Predictions of a model fitted to DFT (not calculations):

Calculations on Ba₄Ca₆Co₇Pd₂Rh (space group #5) with ML-DFT (r2SCAN) yield a ΔEf of -0.05 eV per atom.

Calculations on P63/mmc Hf(0001) on I41/a CaMoO4(101) with ML-r2SCAN+rVV10 with HSE06 band edges (remark: this method failed a lab check) yield an n-type barrier height of 0.31 eV.

With ML-DFT (r2SCAN), we obtain for the a-SiO₂–W₃Cr interface (remark: a learned potential made the glass; this method failed a lab check) an effective metal work function of 4.15 eV.

Calculations on amorphous Ge13S87 with ML-DFT (r2SCAN) (remark: a learned potential made the glass) yield a DC dielectric constant of 4.97.

With ML-DFT (r2SCAN), we obtain for YBiSiO₅ (space group #2) a static dielectric constant of 16.4.

With ML-DFT (r2SCAN), we obtain for K₂ScRhF₉ (space group #56) (remark: without LO-TO splitting) a highest phonon wavenumber at q = 0 (without LO–TO splitting) of 657 1/cm.

Calculations on LiTi6Cu6Ge5B3 (space group I4mm) with ML-DFT (r2SCAN) yield a bulk modulus B of 146 GPa.

Calculations on a N-on-Se substitution in CuBSe₂ (space group #122) with ML-r2SCAN with HSE06 band edges (remark: further charges may be stable) yield a (+/0) donor level above the valence band of 0.01 eV.

With ML-hybrid DFT (HSE06), we obtain for Bi₇ScSb₈O₃₂ (space group #5) an electronic dielectric constant of 4.59.

Calculations on the bismuth selenide (0001) (R3̄m)/barium titanate (110) (P4mm) heterointerface, coincidence cell 2 with ML-r2SCAN+rVV10 with HSE06 band edges yield a valence band step from BaTiO₃ to Bi₂Se₃ of 1.11 eV.

Calculations on In0.0625Ga0.9375As0.5625Sb0.4375/Al0.75Ga0.25As0.1875Sb0.8125 on InP(001) with ML-HSE06 + spin-orbit coupling (remark: this method failed a lab check) yield a valence band step from Al₀.₇₅Ga₀.₂₅As₀.₁₈₇₅Sb₀.₈₁₂₅ to In₀.₀₆₂₅Ga₀.₉₃₇₅As₀.₅₆₂₅Sb₀.₄₃₇₅ of -0.01 eV.

With ML-r2SCAN+rVV10, we obtain for FeAs₄ (space group #14) a r2SCAN-BTE orientationally averaged lattice thermal conductivity at 300 K in the isotopically pure limit of 14.7 W/mK.

With ML-hybrid DFT (HSE06), we obtain for Sc₂Zr₃O₉ (space group #12) an estimated energy band gap of 4.13 eV.

With ML-DFT (PBEsol), we obtain for Ba₂ZrSn₃Ge₈ (space group #8) a modulus of elasticity in shear of 33.3 GPa.

With ML-DFT (r2SCAN), we obtain for a film of LaCu₂ on zinc selenide (001) an areal energy density of the interface of -1.60 J/m^2.

Calculations on the a-Al₂O₃–crystalline Mo₃WC₄ interface, interfacial oxygen 7 nm⁻² with ML-DFT (r2SCAN) (remark: a learned potential made the glass; this method failed a lab check) yield an effective metal work function of 4.93 eV.